Estimated by a model fitted to DFT

compound	symmetry	case	functional	migration barrier [eV]
bixbyite indium oxide	Ia-3, No. 206	interstitial Co diffusion, charge state 0	ML-predicted HSE06	0.62
germanium	-	diffusion of the Y_Ge-Vac_Ge complex, charge state -2	ML-predicted HSE06	1.85
zinc selenide	-	interstitial Ta diffusion, charge state +2	surrogate r2SCAN	1.32
InP	F-43m	H migration by the interstitial mechanism, zinc-blende, charge -1	estimated r2SCAN	1.09
SiC	F-43m	As migration by the interstitial mechanism, 3C, charge -1	ML-r2SCAN	1.89
monoclinic zirconia	P2_1/c, No. 14	interstitial Ta diffusion, charge state +4	ML-estimated HSE06	2.26
rhombohedral lithium tantalate	R3c, No. 161	interstitial Sb diffusion, charge state +5	ML-r2SCAN	3.47
ordered crystalline IGZO	P2/m, No. 10	interstitial vanadium diffusion, charge state +2	ML-r2SCAN	1.12
hexagonal boron nitride	P6_3/mmc, No. 194	interstitial Co diffusion, charge state +1	ML-predicted r2SCAN	0.21
zircon-type ZrSiO4	I4_1/amd, No. 141	interstitial Pd diffusion, charge state +3	ML-estimated HSE06	1
β-silicon nitride	P6_3/m, No. 176	interstitial Ti diffusion, charge state 0	estimated HSE06	0.5
zinc oxide	-	interstitial In diffusion, charge state +3	surrogate HSE06	1.21
silicon	-	interstitial Co diffusion, charge state -1	surrogate r2SCAN	0.34
diamond-cubic carbon	Fd-3m, No. 227	diffusion of the Co_C-Vac_C complex, charge state 0	ML-estimated r2SCAN	7.28
bulk 2H-molybdenum disulfide	P6_3/mmc, No. 194	interstitial Cu diffusion, charge state 0	ML-r2SCAN	0.63
rutile tin dioxide	P4_2/mnm, No. 136	interstitial C diffusion, charge state 0	ML-predicted HSE06	1.64
WSe2	P63/mmc	Ga migration by the interstitial mechanism, bulk 2H, charge +1	ML-predicted HSE06	1.36
gallium arsenide	-	interstitial S diffusion, charge state -2	estimated r2SCAN	1.06
zinc-blende ZnS	F-43m, No. 216	interstitial W diffusion, charge state 0	ML-HSE06	1.32
YOF	R-3m	Pd migration by the interstitial mechanism, rhombohedral, charge 0	ML-predicted HSE06	1.35
TiO2	P42/mnm	Mn migration by the interstitial mechanism, rutile, charge +4	estimated r2SCAN	1.3
gallium phosphide	-	interstitial Mo diffusion, charge state +1	ML-predicted r2SCAN	1.17
AlN	P63mc	P migration by the interstitial mechanism, wurtzite, charge +5	ML-r2SCAN	3
Y2O3	Ia-3	P migration by the interstitial mechanism, bixbyite, charge +3	ML-HSE06	1.84
HfSiO4	I41/amd	Au migration by the interstitial mechanism, zircon-type, charge +3	estimated r2SCAN	0.91
bixbyite scandium oxide	Ia-3, No. 206	interstitial La diffusion, charge state +3	ML-estimated r2SCAN	2.27
α-quartz germanium dioxide	P3_121, No. 152	diffusion of the Ga_O-Vac_O complex, charge state +1	estimated HSE06	3.18
hexagonal lanthanum oxide	P-3m1, No. 164	interstitial Pd diffusion, charge state +1	ML-estimated r2SCAN	0.73
zinc-blende boron arsenide	F-43m, No. 216	interstitial vanadium diffusion, charge state 0	ML-HSE06	2.65
fluorite-type calcium fluoride	Fm-3m, No. 225	diffusion of the S_F-Vac_F complex, charge state -2	ML-predicted HSE06	2.79
polar orthorhombic hafnium oxide	Pca2_1, No. 29	diffusion of the Lu_Hf-Vac_Hf complex, charge state -5	ML-estimated r2SCAN	2.91
rhombohedral lanthanum aluminate	R-3c, No. 167	interstitial As diffusion, charge state -1	ML-predicted HSE06	0.99